Estimated by a model fitted to DFT

NbO (100) on NbIr (110) by ML-r2SCAN+rVV10 => work of separation (WoS) 4.43 J/m^2
LaH2 (111) on Pr2O2Te (101) by ML-r2SCAN+rVV10 (remark: this method failed a lab check: work of separation) => work of separation (WoS) 0.75 J/m^2
Fm-3m HfB12(100) on I4/mcm Ba3SiO5(001) by ML-r2SCAN+rVV10 (remark: this method failed a lab check: work of separation) => work of separation (WoS) 1.8 J/m^2
I4/mmm TiH2(101) on F-43m AlP(110) by ML-r2SCAN+rVV10 (remark: this method failed a lab check: work of separation) => work of separation (WoS) 1.22 J/m^2